compound  symmetry  case  functional  remark  result
Ta3FeGe2  I4/mcm  -  ML-r2SCAN meta-GGA  -  predicted band gap E_g 0.0 eV
NiH13C17NO8  P1  -  ML-r2SCAN meta-GGA  -  ε(0) 4.3
La7In10  R-3m  -  ML-r2SCAN meta-GGA  -  plasma frequency 2.0 eV
Zn2AlO2N  Cmc2_1, #36  -  ML-HSE06 hybrid DFT  -  formation energy -1.6 eV/atom
AuAl2/Ga2AsP(001) Schottky junction  -  -  ML-r²SCAN with HSE06 band edges  this method failed a lab check  Schottky barrier height for electrons 1.2 eV
Co6ZnGa  P-6m2, #187  -  ML-r2SCAN meta-GGA  -  shear modulus 57 GPa
Mg(0001)/CuAlO2(01−12)  -  -  ML-r²SCAN+rVV10  this method failed a lab check  interface separation energy 1.0 J/m2
Ag2CoF5  Pbam, #55  -  ML-r²SCAN+U  without LO-TO splitting  highest-frequency Γ mode without LO–TO splitting 494 cm⁻¹
ZnRh2O4  Fd-3m  Al on Zn's site  ML-HSE06 hybrid DFT  further charges may be stable  (+/0) level relative to the valence band maximum 2.7 eV
interface of ZnxCd1−xSe (x = 0.5) with MgS1−xSex (x = 0.75) on a (001) GaAs substrate  -  -  ML-HSE06 + spin-orbit coupling  this method failed a lab check  conduction band offset of the second layer with respect to the first layer 0.9 eV
a-Al0.7Si0.3O1.65/4H-SiC  -  -  ML-r²SCAN with hybrid band edges  a learned potential made the glass; this method failed a lab check  conduction band offset (insulator minus the semiconductor) 1.5 eV
NbCd4B9O19 (110) surface  I-43m, #217  -  ML-r2SCAN meta-GGA  -  VBM depth below vacuum 4.7 eV
TiGaTe3  R-3, #148  -  ML-r²SCAN+U  without LO-TO splitting  highest-frequency Γ mode without LO–TO splitting 267 cm⁻¹
Sc3Ti6Ni4Pt5  P3m1, #156  -  ML-r2SCAN meta-GGA  -  B_0 160 GPa
amorphous SiO2/HfO2 with an oxide layer of 75% Ho and 25% Al  -  -  ML-r2SCAN meta-GGA  a learned potential made the glass; this method failed a lab check; the HfO2 is largely crystalline  threshold voltage shift -0.26 V
Ir2GaAs  Pmn2_1, #31  -  ML-r²SCAN+rVV10  -  B_0 193 GPa